Compound, Space group, Case, Method, Remark, Result
monoclinic lead metatantalate (PbTa2O6), "C2/c, no. 15", -, ML-r²SCAN+rVV10, -, effective hole mass 1.48 mₑ
hexagonal InN (10-10)/monoclinic Y2SiO5 (10-1) stack, -, -, ML-r²SCAN+rVV10, this method failed a lab check, interfacial work of separation 1.33 J m⁻²
orthorhombic tantalum hemicarbide (Ta2C), "Pbcn, no. 60", (001)-oriented surface, ML-r²SCAN, -, surface energy σ 3.42 J m⁻²
Sc3Mg on amorphous Al2O3, -, -, ML-r²SCAN, a learned potential made the glass, unrelaxed W_sep 3.63 J m⁻²
1L PdSe2 in contact with Ir (111), -, -, ML-r²SCAN+rVV10 with HSE06 band edges, this method failed a lab check, n-type Schottky barrier 1.06 eV
LaYGe2O7, P21/c, -, ML-HSE, -, high-frequency dielectric constant 3.29
CaGe2F6, C2/c, -, ML-r²SCAN, -, average electron effective mass 1.45 mₑ
HgPSe3 bilayer, -, -, ML-r²SCAN+rVV10, this method failed a lab check, work of adhesion 0.272 J m⁻²
"P63mc InN(0001)A on P63/mmc LaSeF(10-12), fit 2", -, -, ML-r²SCAN+rVV10 with HSE06 band edges, -, hole barrier from InN into LaSeF 0.07 eV
orthorhombic PbBr2 (001)/monoclinic Ga2Se3 (010) stack, -, -, ML-r²SCAN+rVV10 with HSE06 band edges, -, hole barrier from PbBr2 into Ga2Se3 -1.53 eV
P-62m Pd2Si(10-10) on Fm-3m GeTe(100), -, -, ML-r²SCAN+rVV10, this method failed a lab check, interfacial work of separation 1.49 J m⁻²
ZnFeCo, Imma, (010) surface, ML-r²SCAN, -, surface energy σ 1.99 J m⁻²
orthorhombic Zr4Ni5Mn4, "C222, no. 21", -, ML-r²SCAN, -, modulus of rigidity (G) 66 GPa
bilayer Zr5Ga2S4, -, -, ML-r²SCAN+rVV10, this method failed a lab check, work of adhesion 0.416 J m⁻²
orthorhombic CsLuMgTe3 (131), "Cmcm, no. 63", -, ML-r²SCAN+rVV10, -, surface energy σ 0.40 J m⁻²
MoO3, Pnma, Br on O's site, ML-r²SCAN+rVV10 with HSE06 band edges, further charges may be stable, (+/0) CTL above the VBM 2.37 eV
melt-quenched amorphous S15Sb9Se70Te6, -, -, ML-r²SCAN with HSE06's shift, a learned potential made the glass; this method failed a lab check, estimated Tauc gap 1.27 eV
RbF5, C2/c, -, ML-r²SCAN, -, estimated VBM–CBM gap 1.96 eV
CePdGa2Ge, Imm2, -, ML-r²SCAN, -, E_form -0.74 eV per atom
LaScGe2Pd2, Pbam, -, ML-r²SCAN, -, E_form -0.99 eV per atom
C14H14N2O, C222, at 300 K, ML-r²SCAN+U, -, lattice thermal conductivity without isotope scattering 1.63 W/(m·K)
Cu(001) on SrHfO3(001) (orthorhombic perovskite structure), -, -, ML-r²SCAN+rVV10 with HSE06 band edges, -, n-type Schottky barrier 2.01 eV
"melt-quenched amorphous SiHfCaOxNy (Si:Hf:Ca = 55:33:12, O:N = 80:20)", -, -, ML-r²SCAN, a learned potential made the glass, static dielectric constant ε_0 10.1
orthorhombic CaRh5Sb2, "Immm, no. 71", -, ML-HSE, -, estimated VBM–CBM gap 0.00 eV
rhombohedral V3MnAl8, "R3m, no. 160", "point defect Vac_Al (q = 0), aluminum-rich environment", ML-r²SCAN, -, ΔE_f 0.87 eV
hexagonal tungsten (W), "P63/mmc, no. 194", Hf in dilute solid solution, ML-r²SCAN, -, heat of solution with respect to the pure elemental solute 0.23 eV
melt-quenched amorphous B15P32Si53, -, -, ML-r²SCAN, a learned potential made the glass; the modulus is about 15% above a fully relaxed glass's, elastic modulus 90 GPa
orthorhombic vanadium pentoxide (V2O5), "Pnma, no. 62", point defect Ta_V, "an ML model of the study of a defect (r²SCAN+rVV10, against HSE06's band edges)", further charges may be stable, "defect formation energy E_f (E_F at midgap, most favorable chemical potentials) 0.71 eV"
orthorhombic LaScGa, "Pnma, no. 62", -, ML-optB86b-vdW, -, E_form -0.48 eV per atom
HfGe on a ZnS (001) substrate, -, -, ML-r²SCAN with HSE06 band edges, this method failed a lab check, n-type Schottky barrier 0.98 eV
Gd2Pd4InAs3, P-4m2, -, ML-r²SCAN, -, estimated VBM–CBM gap 0.00 eV
La6Ir2TeMg3, C2/m, (001) surface, ML-r²SCAN+rVV10, -, electron work function 3.10 eV